Surrogate-model predictions

We ran estimated r2SCAN+rVV10 on Amm2 BaTiO3(010) on Fm-3m K2SiF6(111) and found that its work of separation per unit area is 0.3 J m-2.
We ran estimated r2SCAN+rVV10 on orthorhombic YGe3(010) covered by cubic NiSi2(111) and found that its work of separation per unit area is 2.3 J m-2.
When P63/mmc Ta3AlC2(0001) on Pm-3m TmTl(110) is calculated with estimated r2SCAN+rVV10, the work of separation per unit area is 3.2 J m-2.
When monoclinic BiS2(10-1) covered by tetragonal BaZrN2(001) is calculated with estimated r2SCAN+rVV10, the work of separation per unit area is 1.2 J m-2.
We ran estimated r2SCAN+rVV10 on an Al(001)/LaInO3(010) (orthorhombic perovskite type) stack (remark: this method failed a lab check: a work of adhesion's change between two substrates) and found that its interface separation energy is 2.9 J m-2.
When monoclinic SrGa4O7(001) covered by orthorhombic Ca3SiO(100) is calculated with estimated r2SCAN+rVV10, the work of separation per unit area is 2.2 J m-2.
We ran estimated r2SCAN+rVV10 on rhombohedral MgAl2Se4(0001) covered by cubic PaIr3(111) (remark: this method failed a lab check: work of separation) and found that its work of separation per unit area is 0.9 J m-2.
We ran estimated r2SCAN+rVV10 on cubic Pd(110) covered by monoclinic Ti8Se3(001) and found that its work of separation per unit area is 4.2 J m-2.
When cubic VTc(111) covered by hexagonal Ru7B3(0001) is calculated with estimated r2SCAN+rVV10, the work of separation per unit area is 5.3 J m-2.
When cubic LaPd3(100) covered by hexagonal YB2(11-20) is calculated with estimated r2SCAN+rVV10, the work of separation per unit area is 3.4 J m-2.
We ran estimated r2SCAN+rVV10 on orthorhombic PtGeSe(010) covered by cubic ZnGa2O4(100) and found that its work of separation per unit area is 1.3 J m-2.
When tetragonal TaMoN(001) covered by hexagonal NbB2(0001) is calculated with estimated r2SCAN+rVV10, the work of separation per unit area is 3.1 J m-2.